Neural-network predictions for known or invented materials (not simulated directly)

At the ML-r²SCAN shifted to the HSE06 gap level, BaGe2Te3O13 [R-3] shows a refractive index at long wavelengths of 1.93. At the ML-r²SCAN shifted to the HSE06 gap level, Ca₂TiO₄ (calcium titanium oxide) [Pnma, #62] shows a refractive index at long wavelengths of 1.81. At the ML-r²SCAN+rVV10 shifted to the HSE06 gap level, LiNa₂CaBr₅ (lithium sodium calcium bromide) [Cmc2₁, #36] shows a refractive index at long wavelengths of 1.73. At the ML-r²SCAN+rVV10 shifted to the HSE06 gap level, C10H10Cl2N6O [P-1] shows a refractive index at long wavelengths of 1.77.